Machine-learning estimates for real and hypothetical materials (not calculations):

Calculations on CsKGeS3 (space group C2/m) with ML-r²SCAN+rVV10 yield an electron effective mass of 1.23 m_e.
Calculations on KBiCl4 (space group C2/c) with ML-r²SCAN+rVV10 yield an electron effective mass of 2.41 m_e.
Calculations on KSrRhCl₆ (space group P1) with ML-r²SCAN+rVV10 yield an electron effective mass of 3.3 m_e.
Calculations on ordered Cs₀.₅Na₀.₅AgSe (space group P3̄m1) with ML-r²SCAN+rVV10 yield an electron effective mass of 0.120 m_e.
With ML-r²SCAN+rVV10, we obtain for YNpInGaS₄ (space group P1̄) an electron effective mass of 1.33 m_e.
Calculations on LiRaScTe₃ (space group Cmcm) with ML-r²SCAN yield an electron effective mass of 0.59 m_e.
Calculations on K₂SnTe₃O₁₂ (space group R3̄m) with ML-r²SCAN yield an electron effective mass of 0.35 m_e.
Calculations on ordered Ga₀.₇₅Al₀.₂₅N (space group Pm) with ML-r²SCAN+rVV10 yield an electron effective mass of 0.225 m_e.
Calculations on C8H9TaO3 (space group P-1) with ML-r²SCAN+rVV10 yield an electron effective mass of 7.5 m_e.
With ML-r²SCAN+rVV10, we obtain for CdGe₆Te₇ (space group R3m) an electron effective mass of 0.28 m_e.
With ML-r²SCAN+rVV10, we obtain for (NH₄)₂VOF₄ (space group Cmce) an electron effective mass of 12.1 m_e.
Calculations on CsLaAs₂O₇ (space group P2₁/c) with ML-r²SCAN yield an electron effective mass of 0.56 m_e.
With ML-r²SCAN, we obtain for BaPr2ZnO5 (space group I4/mcm) an electron effective mass of 0.84 m_e.
Calculations on Zr₃Tl₆Se₄S₈ (space group Pbca) with ML-r²SCAN+rVV10 yield an electron effective mass of 0.85 m_e.
Calculations on RuBr₃F (space group Pmma) with ML-r²SCAN+rVV10 yield an electron effective mass of 4.0 m_e.
With ML-r²SCAN, we obtain for Sn₃BiAsPb₂F₁₀ (space group P1̄) an electron effective mass of 0.78 m_e.